These calculated values have been blurred a little, so none is exact

## crystalline InGaZnO4, with Ga and Zn ordered in rows, W on In's site next to a vacancy of In
approximate HSE06 results
remark: W_In(+3) may not be converged
defect-pair binding energy for W_In(+3) + v_In(-1) → W_In–v_In(+2): 2.06 eV

## HfZrO4 (Pc), La on the Zr sublattice and Y substituting for Zr side by side, an ordered alloy
approximate HSE06 results
remark: the host may rearrange around La_Zr–Y_Zr(+2); the host may rearrange around La_Zr(+2)
binding energy (positive if they attract) (La_Zr(+2) + Y_Zr(0) → La_Zr–Y_Zr(+2)): 0.78 eV

## monoclinic HfO2, Ti atom occupying a Hf site paired with Zr at a Hf site
approximate HSE06 results
transition level below conduction band (0/-1): 1.79 eV

## 4H-SiC (P63mc), Mg on Si's site
approximate HSE06 results
thermodynamic -1/-2 level above the valence band: 0.66 eV

## silicon, complex of a B_Si substitution and a Zn atom occupying a Si site
approximate HSE06 results
remark: at or just beyond a band edge in HSE06
(+1/0) level measured from the valence band maximum: 0.09 eV

## zinc-blende GaAs, 1NN complex of an interstitial H atom with O at a site normally held by As
approximate HSE06 results
+2/0 ionization level above the VBM: 0.41 eV

## hafnon, HfSiO4, substitutional F on the O sublattice next to N on the O site
approximate HSE06 results
remark: the host may rearrange around F_O–N_O(-2)
thermodynamic charge transition level (0/-2) from the valence band: 5.66 eV

## La2O3, As_int carrying total charge +3, hexagonal
approximate HSE06 results
remark: The lowest form's or the saddle's largest moves, in the smaller cell and then in HSE06, add up to over 0.8 Å, so HSE06's value is less sure
hopping barrier for long-range diffusion (within the (0 0 1) plane): 2.34 eV

## wurtzite GaN (P63mc), Cd at a Ga site next to In substituting for Ga
approximate HSE06 results
pair binding energy at total charge -1: -0.14 eV

## zinc-blende InP, C occupying one P site directly beside Cd on the In sublattice
approximate HSE06 results
remark: C_P–Cd_In can rearrange into a lower defect
charge-neutral pair binding energy: 0.12 eV

## α-Al2O3, V_Al-V_O complex
approximate HSE06 results
remark: the host may rearrange around v_Al–v_O(-3); v_Al can rearrange into a lower defect
reaction energy gain for v_Al(-3) + v_O(0) → v_Al–v_O(-3): -0.24 eV

## α-SnO (P4/nmm), vacancy of Sn next to interstitial H
approximate HSE06 results
E_B (neutral): 2.52 eV